Surrogate-model predictions (not first-principles results):

Task: estimate the ML-r2SCAN+U result for monoclinic NiIn2SnO6 [P2_1/c] (remark: without LO-TO splitting).
Answer: highest zone-center phonon frequency 676 cm⁻¹

Q: What does ML-r2SCAN give for InAl7As8 [F-43m]?
A: The electronic permittivity is 8.7.

Q: What does ML-r2SCAN+rVV10 give for amorphous ZnO-In2O3 (molar ratio 89.5:10.5) (remark: a learned potential made the glass)?
A: The Young's modulus is 94 GPa.

Q: What does ML-r2SCAN give for a-SiO2/(Pa,Ti)O_x/a-HfO2 (Pa:Ti = 75:25 in the interlayer) (remark: a learned potential made the glass; this method failed a lab check; the HfO2 is largely crystalline)?
A: The threshold shift is -0.179 V.